# Learned estimates of DFT results for materials that may not exist (not calculations)

Q: What does ML-r²SCAN+U give for Cr2FeP3O12 in P-3?
A: The hole mass is 8 mₑ.

Q: What does ML-r²SCAN+U give for YMn2InO6 in R3, no. 146?
A: The hole mass is 0.9 mₑ.

Q: What does ML-r²SCAN+rVV10 give for trigonal V$_{4}$I$_{3}$Br$_{4}$Cl$_{12}$F in P$\bar{3}$1m?
A: The hole mass is 2.8 mₑ.

Q: What does ML-r2SCAN give for trigonal AcScMoO$_{6}$ in P$\bar{3}$1c?
A: The hole mass is 2.0 mₑ.

Q: What does ML-r²SCAN+rVV10 give for monoclinic SnTiS$_{4}$ in P2/m?
A: The hole mass is 0.7 mₑ.

Q: What does ML-r²SCAN+rVV10, averaged at 300 K give for Li2MgZrO4 in C2?
A: The ⟨m$_{h}$*⟩ is 2.2 mₑ.

Task: estimate the ML-r²SCAN+rVV10 result for cubic Rb$_{2}$Pb$_{2}$O$_{3}$ in P2$_{1}$3.
Answer: hole mass 0.7 mₑ

Task: estimate the ML-r²SCAN+rVV10 result for AgAlTeSe in Cc.
Answer: hole mass 0.7 mₑ

Task: estimate the ML-r2SCAN result for cubic Ba$_{2}$WSn$_{2}$O$_{7}$ in P2$_{1}$3.
Answer: hole mass 2.4 mₑ

Task: estimate the ML-r²SCAN+rVV10 result for triclinic C$_{18}$H$_{14}$Cl$_{2}$O$_{4}$S in P$\bar{1}$.
Answer: hole mass 11 mₑ

Task: estimate the ML-r²SCAN+rVV10 result for Rb3Cr2NpS6 in C2/m.
Answer: hole mass 5 mₑ

Task: estimate the ML-r2SCAN result for monoclinic Ca$_{5}$MnO$_{6}$ in C2/m.
Answer: hole mass 15 mₑ

Task: estimate the ML-r2SCAN result for triclinic CsInSn$_{2}$F$_{8}$ in P$\bar{1}$.
Answer: hole mass 2.9 mₑ

Task: estimate the ML-r²SCAN+rVV10 result for C6H9ClN4O5 in P-1.
Answer: hole mass 12 mₑ

Task: estimate the ML-r²SCAN+rVV10 result for monoclinic AsON$_{3}$H$_{6}$ in P2$_{1}$/c.
Answer: hole mass 4 mₑ

Q: What does ML-r²SCAN+rVV10 give for triclinic C$_{15}$H$_{9}$F$_{3}$N$_{2}$O$_{2}$ in P1?
A: The hole mass is 10 mₑ.